crystal	method	remark	barrier height Φ_Bn [eV]
LaBi(100) [Fm-3m] on a Cu3TaSe4(110) [P-43m] substrate, lattice match 2	ML-r²SCAN+rVV10 with HSE06 band edges	this method failed a lab check	0.86
Pm-3n Mo3Ge(100) on F-43m BP(100)	ML-r²SCAN+rVV10 with HSE06 band edges	this method failed a lab check	1.14
LaMg(100) [Pm-3m] on a SrZrO3(010) [Pnma] substrate, lattice match 4	ML-r²SCAN+rVV10 with HSE06 band edges	this method failed a lab check	0.60
YSi2(103) [I41/amd] on a MgB7(001) [Imma] substrate	ML-r²SCAN+rVV10 with HSE06 band edges	this method failed a lab check	0.72